Estimated by a model fitted to DFT

wurtzite GaN (P63mc), Li on Ga's site next to interstitial Mn by estimated HSE06 => complex binding energy for neutral pair from neutral constituents (isolated defects minus complex) 5.58 eV
hafnon (hafnium silicate), Zr_Hf–Ga_Si center by surrogate HSE06 => complex binding energy for Ga_Si′ + Zr_Hf′ → (Ga_Si-Zr_Hf)′′ (isolated defects minus complex) -0.3 eV
B4 zinc oxide, Sn_Zn–Hf_Zn center by ML-predicted HSE06 => complex binding energy for Hf_Zn•• + Sn_Zn• + e⁻ → (Hf_Zn-Sn_Zn)•• (isolated defects minus complex) 0.03 eV
alpha-alumina, In_Al–C_Al center by ML-predicted HSE06 => complex binding energy for C_Al• + In_Al× → (C_Al-In_Al)• (isolated defects minus complex) 0.42 eV
cubic indium oxide, Zn_In–La_In center by ML-predicted HSE06 => complex binding energy for EF at the CBM (isolated defects minus complex) 0.19 eV
monoclinic HfO2 (P21/c), Y on Hf's site next to interstitial Na by ML-estimated HSE06 => complex binding energy for neutral pair from neutral constituents (isolated defects minus complex) 5.36 eV
MgO (magnesium oxide) (#225), Be_Mg–B_Mg center by surrogate HSE06 => complex binding energy for EF at the VBM (isolated defects minus complex) 0.69 eV
4H-SiC (P63mc), As on Si's site next to Mn on C's site by estimated HSE06 => complex binding energy for As_Si• + Mn_C• → (As_Si-Mn_C)•• (isolated defects minus complex) 0.15 eV
α-quartz silica (#154), Fᵢ–Zn_Si center by ML-predicted HSE06 => complex binding energy for Zn_Si× + Fᵢ• → (Zn_Si-Fᵢ)• (isolated defects minus complex) 1.2 eV
sinoite (disilicon dinitride oxide), Zn_Si–P_N center by surrogate HSE06 => complex binding energy for P_N• + Zn_Si× → (P_N-Zn_Si)• (isolated defects minus complex) 3.18 eV
InGaZnO₄ (IGZO) (#10), Fᵢ–Re_Ga center, alloy in an ordered configuration by estimated HSE06 => complex binding energy for EF at the VBM (isolated defects minus complex) 0.12 eV
cubic zinc sulfide, Ni_Zn–Al_Zn center by surrogate HSE06 => complex binding energy for Al_Zn• + Ni_Zn′ → (Al_Zn-Ni_Zn)× (isolated defects minus complex) 0.44 eV
diamond cubic silicon, Nᵢ–Ga_Si center by ML-estimated HSE06 => complex binding energy for EF at midgap (isolated defects minus complex) 0.86 eV
cubic gallium arsenide, Cuᵢ–Si_As center by surrogate HSE06 => complex binding energy for EF at the VBM (isolated defects minus complex) 0.55 eV
CuAu-I ordered InGaAs2 (P-4m2), Br on As's site next to S on As's site, an ordered alloy by ML-HSE06 => complex binding energy for neutral pair from neutral constituents (isolated defects minus complex) -0.2 eV
wurtzite aluminum nitride (#186), Liᵢ–Fe_Al center by surrogate HSE06 => complex binding energy for neutral pair from neutral constituents (isolated defects minus complex) 3.28 eV
zinc-blende aluminum arsenide (#216), V_Al–Mn_Al center by surrogate HSE06 => complex binding energy for neutral pair from neutral constituents (isolated defects minus complex) 0.34 eV
2H-MoS2 (P63/mmc), Mn on Mo's site next to interstitial C by surrogate HSE06 => complex binding energy for neutral pair from neutral constituents (isolated defects minus complex) 1.08 eV
2H-tungsten diselenide, Hᵢ–Ge_W center by ML-predicted HSE06 => complex binding energy for neutral pair from neutral constituents (isolated defects minus complex) 1.43 eV
rutile germanium dioxide (#136), Cᵢ–Al_Ge center by ML-predicted HSE06 => complex binding energy for neutral pair from neutral constituents (isolated defects minus complex) 3.57 eV
cubic cadmium telluride, Mnᵢ–N_Te center by estimated HSE06 => complex binding energy for EF at the CBM (isolated defects minus complex) 0.52 eV
baddeleyite (zirconia), V_O–Mo_Zr center by ML-estimated HSE06 => complex binding energy for neutral pair from neutral constituents (isolated defects minus complex) 0.82 eV
HfZrO₄ (HZO) (#7), Kᵢ–Ge_Hf center, alloy in an ordered configuration by ML-HSE06 => complex binding energy for neutral pair from neutral constituents (isolated defects minus complex) 1.56 eV
germanium-I, Nᵢ–Sb_Ge center by estimated HSE06 => complex binding energy for EF at the CBM (isolated defects minus complex) 0.57 eV
β-gallium oxide, Oᵢ–Kᵢ center by ML-HSE06 => complex binding energy for Kᵢ• + Oᵢ′′ → (Kᵢ-Oᵢ)′ (isolated defects minus complex) 1.57 eV
rutile tin dioxide, Mg_Sn–Hf_Sn center by surrogate HSE06 => complex binding energy for Hf_Sn× + Mg_Sn× → (Hf_Sn-Mg_Sn)× (isolated defects minus complex) 0.53 eV
ZB indium phosphide, Niᵢ–Ca_In center by ML-HSE06 => complex binding energy for EF at the CBM (isolated defects minus complex) 0.23 eV
C (carbon) (#227), Sc_C–La_C center by estimated HSE06 => complex binding energy for La_C• + Sc_C× → (La_C-Sc_C)• (isolated defects minus complex) 5.65 eV
C-type yttrium oxide, V_O–W_Y center by ML-estimated HSE06 => complex binding energy for W_Y× + V_O× → (W_Y-V_O)× (isolated defects minus complex) 0.93 eV
zinc-blende SiGe, Hᵢ–Crᵢ center, alloy in an ordered configuration by ML-estimated HSE06 => complex binding energy for Crᵢ• + Hᵢ× → (Crᵢ-Hᵢ)• (isolated defects minus complex) 1.43 eV
BN (F-43m), F on N's site next to Na on B's site by estimated HSE06 => complex binding energy for F_N× + Na_B′′ → (F_N-Na_B)′′ (isolated defects minus complex) 2.73 eV
cubic scandium oxide (#206), V_Sc–W_Sc center by surrogate HSE06 => complex binding energy for W_Sc•• + V_Sc′′′ → (W_Sc-V_Sc)′ (isolated defects minus complex) 1.97 eV